Estimates from a network trained on simulations for known or invented materials.

Within ML-r2SCAN+rVV10 with HSE06 band edges, platinum(001) deposited on lanthanum aluminate (112̄0) (rhombohedral perovskite structure) is found to have an electron injection barrier of 2.33 eV. Within ML-r2SCAN+rVV10 with HSE06 band edges, copper(001) deposited on titanium dioxide (101) (anatase structure) is found to have an electron injection barrier of 0.13 eV. Al3Sc(111) on ZrO2(110) (polar orthorhombic hafnia structure) was studied in ML-r2SCAN+rVV10 with HSE06 band edges, where its electron injection barrier equals 1.42 eV. Within ML-r2SCAN+rVV10 with HSE06 band edges, tantalum(110) deposited on Sr-terminated strontium hafnate (010) (orthorhombic perovskite structure) is found to have an electron injection barrier of 1.19 eV.